ML estimates for possibly hypothetical materials (not simulated directly):

Calculations on the ZrSi2/GaN(0001) interface with ML-r2SCAN with HSE06 band edges (remark: this method failed a lab check) yield an electron barrier of 0.53 eV. With ML-r2SCAN with HSE06 band edges, we obtain for PdSi on ZnO(0001) (remark: this method failed a lab check) an electron barrier of -0.46 eV. Calculations on Zr3Au on ZnS(001) with ML-r2SCAN with HSE06 band edges (remark: this method failed a lab check) yield an electron barrier of 0.93 eV. Calculations on the TiN/Si(111) interface, with segregated P with ML-r2SCAN with HSE06 band edges (remark: this method failed a lab check) yield an electron barrier of 0.38 eV.